The (111) surface of HfTi2Li (Amm2) was studied in ML-RPBE, where its E_ads(Cl) from RPBE equals -2.57 eV.

Within ML-r²SCAN+rVV10 with HSE06 band edges, Ca4Bi2O(001) (I4/mmm) with a Mg(0001) (P63/mmc) overlayer, fit 2 (remark: this method failed a lab check) is found to have a ΦBn of 0.53 eV.

monoclinic Mo2H8Cl3CuN (No. 15) was studied in ML-HSE06, where its estimated energy band gap equals 2.09 eV.

the In0.0625Al0.0625Ga0.875As–Al0.9375Ga0.0625As0.75Sb0.25 heterointerface on a (110) GaAs substrate was studied in ML-HSE06 + spin-orbit coupling (remark: this method failed a lab check), where its valence band offset of In0.0625Al0.0625Ga0.875As with respect to Al0.9375Ga0.0625As0.75Sb0.25 equals 0.03 eV.

Within ML-r²SCAN+rVV10, I41/amd MoB(001) on Cmc21 Bi2GeO5(110) (remark: this method failed a lab check) is found to have a work of separation per unit area of 1.10 J/m².

Within ML-r²SCAN, orthorhombic ordered Zn0.25Cd0.75B2O4 (No. 63) is found to have an ε∞ of 3.29.

Si at the B position (SiB) in orthorhombic Tm3B5O12 (No. 53) was studied in ML-HSE06 (remark: further charges may be stable; 4f levels left out), where its acceptor ionization energy (-1/0) equals 6.57 eV.

orthorhombic Rb2Mg5P4(021) surface (No. 63) (from the bulk band edges) was studied in ML-HSE06, where its IP equals 3.49 eV.

Within ML-r²SCAN+rVV10, non-crystalline Se62S38 (remark: a learned potential made the glass) is found to have a modulus of elasticity of 10.6 GPa.

Within ML-r²SCAN, non-crystalline 79.5SiO2·20.5Sc2O3 (remark: a learned potential made the glass) is found to have an estimated electronic band gap taking tail states into account of 4.32 eV.

tetragonal ScZrTaO6 (No. 102) (at T = 300 K) was studied in ML-r²SCAN+U, where its κL (isotopically pure) equals 8.3 W/m-K.

tetragonal Zr5TaSi4(100) surface (No. 127) was studied in ML-r²SCAN, where its WF equals 3.80 eV.